Ni in I4/mmm, dilute La solute; ML-r2SCAN; heat of solution from its element 2.15 eV
Ni1 Pt2 Si1 Sr1 in Cmmm, No. 65; ML-r2SCAN; energy of formation -0.78 eV per atom
Be6 In2 N12 Si4 Zn1 in C2, No. 5; ML-r2SCAN; electronic permittivity 4.77
Mg3RhCu2In3 in P-62m, (10-11) surface; ML-PBEsol; surface energy 1.04 J/m²
amorphous Hf53Y47 oxynitride with 57% N; ML-r2SCAN+rVV10 (remark: a learned potential made the glass); density 7.61 g/cm³
SrLiB2Se3S in I41/amd, (101) surface; ML-r2SCAN; surface energy 0.30 J/m²
O8 Ra2 Ti3 in C2/m, No. 12, (31-1) face; ML-RPBE; adsorption energy of O by RPBE 2.46 eV
Cs2 Na1 S4 V1 in P21/m, No. 11; ML-r2SCAN+rVV10; mean electron mass 2.69 electron masses
Al12 Au1 Sc4 in Im-3m, No. 229; ML-r2SCAN; bulk modulus 94 GPa
Pnma GeS(001) on Ibam Na3AgO2(001); ML-r2SCAN+rVV10 with HSE06 band edges; valence offset (film less substrate) 0.04 eV
V(110) on Pd2Si(10−11); ML-r2SCAN+rVV10 (remark: this method failed a lab check); work of separation 3.85 J/m²
Pa2IrAl3 in P63/mmc, (0001) surface; ML-r2SCAN; surface energy 1.80 J/m²
amorphous germanium-arsenic-tellurium (32 at.% Ge, 15 at.% As and 53 at.% Te); ML-r2SCAN+rVV10 (remark: a learned potential made the glass); density 5.32 g/cm³
Al3 Ge1 Sr4 in Pmm2, No. 25, (101) face; ML-r2SCAN; work function 2.58 eV
Al0.625Ga0.375As/Al0.125Ga0.875As, coherently strained to (001)-oriented AlAs; ML-HSE06+SOC (remark: this method failed a lab check); electron barrier from the first layer into the second -0.24 eV
As3 Sb1 Se6 in P21/m, No. 11, substitutional nitrogen impurity at the selenium site (N_Se); ML-r2SCAN+rVV10 with HSE06 band edges (remark: further charges may be stable); transition level above valence band (0/-1) 0.00 eV
rhombohedral Bi2Se3(0001)/orthorhombic SrSi6N8(100); ML-r2SCAN+rVV10 with HSE06 band edges; valence offset (film less substrate) 1.38 eV
Ca1 Cu2 Se1 Si1 Te3 in Cmc21, No. 36; ML-r2SCAN; mean lattice thermal conductivity with one isotope of each element at 300 K by the Boltzmann equation in r2SCAN 1.31 W/(m K)
Si channel with an a-Al0.8Sm0.2O1.5 dielectric; ML-r2SCAN with hybrid band edges (remark: a learned potential made the glass; this method failed a lab check; 4f levels left out); electron barrier 1.67 eV
amorphous magnesium-germanium-tellurium (10 at.% Mg, 48 at.% Ge and 42 at.% Te); ML-r2SCAN+D3 (remark: a learned potential made the glass); predicted gap without tail states 1.13 eV
Bi1 Sc1 Te3 in R3m, No. 160, substitutional tin impurity at the bismuth site (Sn_Bi); ML-r2SCAN+rVV10 with HSE06 band edges (remark: further charges may be stable); transition level above valence band (0/-1) 0.00 eV
Ge2 P2 Se6 in P21/c, No. 14; ML-r2SCAN+rVV10; mean lattice thermal conductivity with one isotope of each element at 300 K by the Boltzmann equation in r2SCAN 0.65 W/(m K)
Mg2 O8 P2 Sr1 in P-3, No. 147, (10-10) face; ML-r2SCAN; surface energy 0.77 J/m²
Cd2 S2 Se1 Zn1 in P1, No. 1, at 300 kelvin; ML-r2SCAN+rVV10; isotopically pure lattice thermal conductivity 6.2 W/(m K)
hexagonal LaGa2(10-12)/sillenite Bi12SiO20(110) interface; ML-r2SCAN+rVV10 with HSE06 band edges (remark: this method failed a lab check); electron barrier 0.75 eV
Pnma CaH2(100) on Pnma LaRhO3(001); ML-r2SCAN+rVV10 (remark: this method failed a lab check); work of separation 2.44 J/m²
a-Ga12.2In8.8Zr8.8Ge7O63.2; ML-r2SCAN+rVV10 (remark: a learned potential made the glass); density 5.50 g/cm³
Zr2Ge4Te7 in C2/m; ML-r2SCAN+rVV10; predicted band gap 0.07 eV
Cr1 Mo5 W2 in P2/m, No. 10, (14-1) face; ML-r2SCAN; work function 4.42 eV
Ba3 Ga3 N5 in P-1, No. 2; ML-r2SCAN (remark: without LO-TO splitting); top optical phonon 666 cm⁻¹
C8H8Br2FeN4 in I4122, No. 98; ML-r2SCAN+rVV10 and HSE06; electronic permittivity 3.03
Ba3 Cs6 O29 P8 Tl2 in P63/mmc, No. 194; ML-r2SCAN+rVV10; mean lattice thermal conductivity with one isotope of each element at 300 K by the Boltzmann equation in r2SCAN 0.73 W/(m K)